Estimates, from a fitted model

Columns: ML-estimated optical refractive index; ML-estimated compression modulus [GPa]; ML-estimated formation enthalpy [eV/atom]; ML-estimated highest phonon frequency [cm^-1]
ScCsTe2: 2.8 29 -1.46 232
CaNiGeO4: 1.8 120 -2.24 808
ScBr3: 2.0 15 -1.99 283
hexagonal SrTiIr3O9 [#188]: 2.3 170 -1.72 758
Ta2RbF11: 1.4 14 -3.36 752
CuH4Br2O2: 1.8 19 -0.86 3039
NbPrSr2O6: 2.1 130 -3.33 751
V2ZnK2BaO8: 1.8 55 -2.55 920
OSSi: 1.8 24 -1.97 997
monoclinic FeK3C6O6 [#14]: 1.6 35 -1.10 1871
Rb3FeReCl9: 1.8 19 -1.59 344
Sr10Cs2Sb4S3O14: 2.0 47 -2.42 687
tetragonal ZnTl3Br5 [#140]: 2.1 16 -0.96 170
MgO2: 1.7 150 -2.08 889
Ga2Be3Ge6O18: 1.7 150 -2.23 1052
MnCs3Sb4F17: 1.5 19 -2.64 553
SiMn2O6: 2.4 140 -2.22 846
KAlH2CO5: 1.5 41 -2.06 3010
EuV0.9Fe0.1O4: 2.1 120 -3.02 887
CaZn0.3Mg1.7Sb2: 3.4 41 -0.75 262
Mg3Sr9Na4O14: 1.8 90 -2.76 560
H6HoP: 2.4 41 -0.33 2173
Pb2ZnV2Se2O12: 2.1 53 -1.61 958
PrSCl: 2.3 66 -2.56 295